Machine-learning estimates for known or invented materials.

compound & symmetry & case & functional & tensile surface stress averaged over directions [N/m] \\
\hline
MnFe₇ & #225 & (100)-oriented surface & ML-r2SCAN & 1.78 \\
BaMgSbCl & #129 & (101)-oriented surface & ML-r2SCAN & 0.30 \\
MnTeS & #2 & (001)-oriented surface & ML-r2SCAN+rVV10 & 0.21 \\
Gd₂Te₂O₇ & #227 & (110)-oriented surface & ML-r2SCAN & 0.36 \\
Ti₂B & #140 & (110)-oriented surface & ML-r2SCAN & 1.57 \\
Ir2NbAl & Fm-3m & (111) surface & ML-r2SCAN & 2.54 \\
S₂Os₃ & #44 & (010)-oriented surface & ML-r2SCAN+rVV10 & 0.74 \\
TiAl₃ (titanium trialuminide) & #139 & (001)-oriented surface & ML-r2SCAN & 1.68 \\
Y₂GaSb₃ & #115 & (100)-oriented surface & ML-r2SCAN & 0.62 \\
Y₇Lu₇Ge₂ & #186 & (101̄0)-oriented surface & ML-r2SCAN & 0.80 \\
Ca₂FeMoO₆ & #2 & (101)-oriented surface & ML-r2SCAN+U & -0.84 \\
SrV₂Se₂O₈ & #123 & (110)-oriented surface & ML-r2SCAN & 0.31 \\
BaSrBiInO₆ & #134 & (101)-oriented surface & ML-r2SCAN & -0.10 \\
Ni6Sb2P & P-62m & (10-10) surface & ML-r2SCAN & 2.74 \\
SrAg6F12 & R-3m & (10-11) surface & ML-r2SCAN & 0.36 \\
Sc₄Sb₃P & #65 & (001)-oriented surface & ML-r2SCAN & 1.15 \\